At the ML-r2SCAN level, Sc₂Zn₃Sn (Pmm2) shows a B/G ratio of 1.50. At the ML-r2SCAN+U level, MgCoO(AsO₄) (P2₁2₁2₁) shows a B/G ratio of 1.82. At the ML-r2SCAN level, Ca₁₀IrRu₃O₆ (Pnma) shows a B/G ratio of 1.77. According to ML-r2SCAN, parkerite-type Ni₃Bi₂Se₂ has a B/G ratio of 3.48.